Estimates from a network trained on simulations for known or invented materials (not first-principles results):

1. MoO$_3$ in No. 14, migration of the oxygen vacancy, ion charge: -2, path: the easiest: ML-r2SCAN on a learned potential's paths migration barrier 0.81 eV
2. CaYInTe$_2$Se in No. 63, migration of the indium vacancy, ion charge: 1, path: the easiest: ML-r2SCAN on a learned potential's paths migration barrier 0.77 eV
3. Sc$_4$PdGa$_3$ in No. 123, gallium hopping between interstitial positions, path: the easiest: ML-r2SCAN on a learned potential's paths migration barrier 0.47 eV
4. FeNbO4 in C2/c, Fe migration by the vacancy mechanism, charge: 3, path: the easiest: ML-HSE06 on a learned potential's paths migration barrier 1.71 eV
5. CoMgSi$_4$ in No. 123, silicon hopping between interstitial positions, path: the easiest: ML-r2SCAN on a learned potential's paths migration barrier 0.71 eV
6. Sb$_8$Se$_9$ in No. 166, selenium hopping between interstitial positions, path: the easiest: ML-r2SCAN+rVV10 on a learned potential's paths migration barrier 0.49 eV
7. SrSi$_2$O$_5$ in No. 62, migration of the strontium vacancy, ion charge: 2, path: the easiest: ML-r2SCAN on a learned potential's paths migration barrier 1.89 eV
8. HfSn$_3$O$_8$ in No. 71, migration of the hafnium vacancy, ion charge: 2, path: the easiest: ML-HSE06 on a learned potential's paths migration barrier 3.17 eV
9. MgZrO$_3$ in No. 62, migration of the magnesium vacancy, ion charge: 2, path: the easiest: ML-r2SCAN on a learned potential's paths migration barrier 2.40 eV
10. CaMgSb in No. 194, calcium hopping between interstitial positions, path: the easiest: ML-r2SCAN on a learned potential's paths migration barrier 0.56 eV
11. Cd$_2$MnTa$_2$O$_8$ in No. 15, migration of the cadmium vacancy, ion charge: 2, path: the easiest: ML-r2SCAN+U on a learned potential's paths migration barrier 0.81 eV
12. ordered Cd$_{0.5}$Mg$_{0.5}$S in No. 160, magnesium hopping between interstitial positions, ion charge: 2, path: the easiest: ML-HSE06 on a learned potential's paths migration barrier 0.98 eV
13. CsKMn2Cl6 in C2/c, Cs migration by the interstitial mechanism, charge: 2, path: the easiest: ML-HSE06 on a learned potential's paths migration barrier 0.32 eV
14. ordered In$_{1.5}$Ga$_{0.5}$S$_3$ in No. 141, indium hopping between interstitial positions, ion charge: 1, path: the easiest: ML-r2SCAN on a learned potential's paths migration barrier 0.93 eV
15. In$_5$P$_3$S$_3$ in No. 169, migration of the sulfur vacancy, ion charge: 2, path: the easiest: ML-r2SCAN+rVV10 on a learned potential's paths migration barrier 1.33 eV
16. ordered In$_{0.5}$Al$_{0.5}$Sb in No. 122, migration of the aluminum vacancy, ion charge: 3, path: the easiest: ML-r2SCAN+rVV10 on a learned potential's paths migration barrier 1.76 eV
17. MgMnNb$_3$ in No. 65, migration of the niobium vacancy, path: the easiest: ML-r2SCAN on a learned potential's paths migration barrier 0.84 eV
18. Li$_2$TaNbO$_4$ in No. 6, migration of the oxygen vacancy, ion charge: -2, path: the easiest: ML-HSE06 on a learned potential's paths migration barrier 1.74 eV
19. ordered In$_{0.5}$Ga$_{0.5}$As in No. 115, migration of the indium vacancy, ion charge: 3, path: the easiest: ML-HSE06 on a learned potential's paths migration barrier 1.68 eV
20. RbInTe$_2$ in No. 140, rubidium hopping between interstitial positions, ion charge: 1, path: the easiest: ML-HSE06 on a learned potential's paths migration barrier 0.26 eV
21. CaV2Y2 in P-1, Ca migration by the vacancy mechanism, path: the easiest: ML-r2SCAN on a learned potential's paths migration barrier 0.51 eV
22. MgAl$_2$SnN$_4$ in No. 121, migration of the magnesium vacancy, ion charge: 2, path: the easiest: ML-r2SCAN on a learned potential's paths migration barrier 3.16 eV
23. Y$_2$Mn$_2$S$_7$ in No. 227, migration of the yttrium vacancy, ion charge: 3, path: the easiest: ML-HSE06 on a learned potential's paths migration barrier 1.48 eV
24. HfO in P-62m, O migration by the vacancy mechanism, path: the easiest: ML-r2SCAN on a learned potential's paths migration barrier 3.36 eV
25. Ba$_2$BeSb$_2$ in No. 99, antimony hopping between interstitial positions, path: the easiest: ML-HSE06 on a learned potential's paths migration barrier 0.50 eV
26. SrNiZn$_3$ in No. 63, nickel hopping between interstitial positions, path: the easiest: ML-r2SCAN on a learned potential's paths migration barrier 0.55 eV
27. Mg$_2$HgSiS$_4$ in No. 31, migration of the magnesium vacancy, ion charge: 1, path: the easiest: ML-r2SCAN on a learned potential's paths migration barrier 0.79 eV
28. CoPtO$_3$ in No. 63, cobalt hopping between interstitial positions, path: the easiest: ML-r2SCAN on a learned potential's paths migration barrier 1.06 eV
29. Ba$_2$W$_3$O$_8$ in No. 186, migration of the barium vacancy, ion charge: 2, path: the easiest: ML-HSE06 on a learned potential's paths migration barrier 1.08 eV
30. AgZn$_2$InS$_4$ in No. 121, migration of the silver vacancy, ion charge: 1, path: the easiest: ML-r2SCAN on a learned potential's paths migration barrier 1.43 eV
31. Mg$_2$ZrO$_4$ in No. 91, oxygen hopping between interstitial positions, path: the easiest: ML-r2SCAN on a learned potential's paths migration barrier 0.62 eV
32. Ba$_2$FeNbO$_6$ in No. 14, migration of the barium vacancy, ion charge: 2, path: the easiest: ML-HSE06 on a learned potential's paths migration barrier 3.73 eV